A fitted model's guesses for possibly hypothetical materials (not first-principles results).

| compound | symmetry | case | functional | remark | result |
|---|---|---|---|---|---|
| La3Pd4H12 | Im-3m | (110) surface | an ML model of the study of adsorption in HSE06+D4 (starting from r2SCAN's structures) | - | S* adsorption energy ΔE<sub>ads</sub> (hybrid DFT, HSE06+D4) -2.00 eV |
| GaP/InGaP (12.5% In) heterojunction on GaP(001) | - | - | ML-HSE06 with spin–orbit coupling | this method failed a lab check | conduction band offset E<sub>c</sub>(In<sub>0.125</sub>Ga<sub>0.875</sub>P) − E<sub>c</sub>(GaP) -0.03 eV |
| melt-quenched amorphous Si–La–O–N (27 at.% Si, 11 at.% La, 45.3 at.% O and 16.8 at.% N) | - | - | ML-DFT-r2SCAN | a learned potential made the glass | energy of formation per atom -2.61 eV per atom |
| V2RhPd2 | I4/mmm | (101) surface | an ML model of the study of adsorption in HSE06+D4 (starting from r2SCAN's structures) | - | H* adsorption energy ΔE<sub>ads</sub> (hybrid DFT, HSE06+D4) -0.94 eV |